A fitted model's guesses for real and hypothetical materials.

## tetragonal Ga<sub>2</sub>SbAs [I-42d], (100) surface, from the bulk band edges
ML-HSE06 results
ionization energy: 4.91 eV

## monoclinic BaCa<sub>2</sub>F<sub>6</sub> [C2/m], (131) surface, from the bulk band edges
ML-HSE06 results
ionization energy: 9.10 eV

## monoclinic NaCrV<sub>2</sub>O<sub>7</sub> [P2/c], (20-1) surface, from the bulk band edges
ML-r²SCAN+U results
ionization energy: 6.95 eV

## hexagonal Sr<sub>3</sub>(BO<sub>3</sub>)Sb [P6<sub>3</sub>/mmc], (0001) surface, from the bulk band edges
ML-r2SCAN results
ionization energy: 5.62 eV

## tetragonal Y<sub>2</sub>CuO<sub>4</sub> [I4cm], (101) surface, from the bulk band edges
ML-r2SCAN results
ionization energy: 5.01 eV

## tetragonal Cd<sub>2</sub>SeS [I-42d], (100) surface, from the bulk band edges
ML-HSE06 results
ionization energy: 6.33 eV

## rhombohedral Ca<sub>4</sub>TeSe<sub>3</sub> [R3m], (11-20) surface, from the bulk band edges
ML-r²SCAN+rVV10 results
ionization energy: 5.13 eV

## tetragonal AgGaSe<sub>2</sub> [I-42d], (110) surface, from the bulk band edges
ML-HSE06 results
ionization energy: 6.00 eV

## monoclinic Rb<sub>2</sub>TeS<sub>4</sub> [C2/m], (11-2) surface, from the bulk band edges
ML-r²SCAN+rVV10 results
ionization energy: 4.47 eV

## monoclinic RaNa<sub>3</sub>Sr<sub>3</sub>AgO<sub>10</sub> [Cm], (001) surface, from the bulk band edges
ML-HSE06 results
ionization energy: 3.99 eV

## orthorhombic K<sub>2</sub>MgSn [Cmcm], (023) surface, from the bulk band edges
ML-r2SCAN results
ionization energy: 2.41 eV

## LaCrSbO6 [P42nm], (110) surface, from the bulk band edges
ML-r²SCAN+U results
ionization energy: 5.78 eV

## K3Ac(AsO4)2 [P21], (120) surface, from the bulk band edges
ML-r2SCAN results
ionization energy: 5.95 eV

## rhombohedral Y<sub>2</sub>(SeO<sub>4</sub>)<sub>3</sub> [R-3c], (10-14) surface, from the bulk band edges
ML-HSE06 results
ionization energy: 8.94 eV

## CaPtH6 [F-43m], (311) surface, from the bulk band edges
ML-r2SCAN results
ionization energy: 6.63 eV

## monoclinic NiGe<sub>2</sub>F<sub>6</sub> [P2<sub>1</sub>/c], (010) surface, from the bulk band edges
ML-r²SCAN+U results
ionization energy: 7.57 eV